{"compound": "WNbO₃", "space_group": "Im3̄", "method": "ML-r²SCAN", "bulk modulus [GPa]": 218}